Rough figures, taken from calculations and perturbed at random.

The table lists the approximate HSE06 E_bind (energy released on pairing) for neutral defects for the (Y_Hf–Zr_Hf) defect complex in o-hafnium(IV) oxide (Pca21, no. 29) as -0.11 eV.
Next is Ga on In's site next to Hf on In's site in bixbyite In2O3 (Ia-3), where approximate HSE06 puts the E_bind (energy released on pairing) for neutral defects at about -0.34 eV.
For Be on In's site next to Zn on In's site in zinc-blende InP (F-43m) (remark: the host may rearrange around Be_In–Zn_In(0)), approximate HSE06 gives the E_bind (energy released on pairing) for neutral defects as about 0.84 eV.
Approximate HSE06 puts the E_bind (energy released on pairing) for neutral defects for the (Mg_Si–Si_C) defect complex in 4H-carborundum at 1.3 eV.
In the approximate HSE06 description of the (C_As–In_Ga) defect complex in cubic gallium monoarsenide, the E_bind (energy released on pairing) for neutral defects is about 0.4 eV.
At the approximate HSE06 level, the E_bind (energy released on pairing) for neutral defects for the (Ca_Hf–Cu_i) defect complex in monoclinic hafnium(IV) oxide (remark: the host may rearrange around Ca_Hf(0)) is about 6.31 eV.
Q: What is the approximate HSE06 E_bind (energy released on pairing) for neutral defects for Ga on Si's site next to In on Si's site in diamond cubic Si (Fd-3m)? A: 0.87 eV.
Note on the (P_N–S_N) defect complex in wurtzite gallium mononitride: E_bind (energy released on pairing) for neutral defects with approximate HSE06 is about -0.25 eV.
